Neural-network predictions (not simulated directly).

With ML-r²SCAN+rVV10 with HSE06 band edges, we obtain for Sb on S's site in Bi4Se3S3 (Pmc21) (in the growth that favours it most) (remark: further charges may be stable) a formation energy ΔE_f with the Fermi level at the center of the bandgap of 0.82 eV. Calculations on orthorhombic CrGeO5 (Pnma) with ML-r²SCAN+U yield a m_h* of 3.6 m_e.